Machine-learning estimates, not calculations

With ML-r2SCAN+rVV10, we obtain for a film of cubic ZrRh3 (110) on cubic Ag2O (110) (remark: this method failed a lab check: work of separation) a work of separation of 4.31 J/m².
Calculations on R-3 YI3(0001) on P63/mmc Na3As(0001) with ML-r2SCAN+rVV10 yield a work of separation of 0.2 J/m².
Calculations on a film of tetragonal BPO4 (100) on cubic LiI (100) with ML-r2SCAN+rVV10 yield a work of separation of 0.28 J/m².
Calculations on Fm-3m Au(100) on I4/m Nb4N5(100) with ML-r2SCAN+rVV10 yield a work of separation of 1.98 J/m².
With ML-r2SCAN+rVV10, we obtain for a film of hexagonal CuScO2 (11-20) on orthorhombic AlInN2 (100) [wurtzite (11-20)] a work of separation of 1.83 J/m².
With ML-r2SCAN+rVV10, we obtain for a film of TaN (10-11) (P-6m2) on tetragonal Cu2S (101) (remark: this method failed a lab check: work of separation) a work of separation of 2.66 J/m².
With ML-r2SCAN+rVV10, we obtain for P-6m2 TaN(10-10) on P213 PtAl(110) a work of separation of 2.01 J/m².
Calculations on a film of rhombohedral Ba3As2O8 (01-12) on orthorhombic LaFeO3 (100) with ML-r2SCAN+rVV10 yield a work of separation of 1.36 J/m².
Calculations on a film of hexagonal Ru (0001) on hexagonal Y5Si3 (0001) with ML-r2SCAN+rVV10 yield a work of separation of 3.88 J/m².
Calculations on a film of tetragonal IrO2 (101) on orthorhombic Pd3S (111) with ML-r2SCAN+rVV10 yield a work of separation of 2.13 J/m².
Calculations on a film of hexagonal CdBr2 (0001) on orthorhombic BaI2 (001) with ML-r2SCAN+rVV10 yield a work of separation of 0.18 J/m².
With ML-r2SCAN+rVV10, we obtain for a film of trigonal Ge2As2Te5 (0001) on monoclinic XeF3 (10-1) a work of separation of 0.78 J/m².
Calculations on a film of orthorhombic Li2PdO2 (011) on tetragonal CuBS2 (103) with ML-r2SCAN+rVV10 yield a work of separation of 0.78 J/m².
Calculations on Fm-3m Pt(100) on Cmmm BiTi8O7(010) with ML-r2SCAN+rVV10 yield a work of separation of 3.83 J/m².
Calculations on a film of rhombohedral LaCuO3 (01-12) on cubic SrPd2 (100) with ML-r2SCAN+rVV10 yield a work of separation of 3.62 J/m².
Calculations on a film of cubic ZrN (100) on cubic LaSn3 (111) with ML-r2SCAN+rVV10 yield a work of separation of 1.36 J/m².